We used a machine-learned model to estimate what the named method would give for every value below; these are not calculations or measurements. Some random noise has been added.

We report the estimated HSE06 hybrid DFT association energy (isolated defects minus complex) for neutral pair from neutral constituents for the Co_Ca-Pt_i associate in CaF2 (Fm-3m, #225) as about 3.28 eV.
Next is the S_Te–V_Te center in cubic cadmium telluride, where estimated HSE06 hybrid DFT puts the E_bind (neutral pair from neutral constituents, positive if bound) at about 0.2 eV.
If estimated HSE06 hybrid DFT is used for F on As's site next to Re on Ga's site in zinc-blende GaAs (F-43m), the resulting association energy (neutral pair from neutral constituents, positive = bound) is about 0.27 eV.
In estimated HSE06 hybrid DFT, the E_bind (neutral pair from neutral constituents, positive = bound) associated with a Ba atom occupying an Al lattice site complexed with Co in an interstitial position in rhombohedral AlLaO3 (R-3c) is about 4.4 eV.
Method: estimated HSE06 hybrid DFT; property: pair binding energy (neutral pair from neutral constituents, > 0 is attractive); structure: bismuth replacing tellurium neighboring antimony replacing cadmium in zinc-blende cadmium(II) telluride; value: 2.12 eV.
If you need the binding energy (positive if they attract) (between neutral defects) for the Li(Si)–Mn(i) center in 3C-SiC (No. 216), estimated HSE06 hybrid DFT gives about 4.34 eV.
In this work, the Eb (neutral defects, energy released on pairing) for a pair made of a fluorine-for-phosphorus substitution and a calcium-for-gallium substitution in GaP at the estimated HSE06 hybrid DFT level is 3.14 eV.
Note on the Zr interstitial paired with Ga at the W position in 2H-tungsten diselenide (P6₃/mmc, No. 194): binding energy Eb (energy cost of separating the pair) for neutral pair from neutral constituents with estimated HSE06 hybrid DFT is 2.3 eV.
Question: For S(O)–Au(Si) in sinoite (disilicon dinitride oxide), what is the complex binding energy (energy cost of separating the pair) for neutral pair from neutral constituents in estimated HSE06 hybrid DFT? Answer: 1.6 eV.
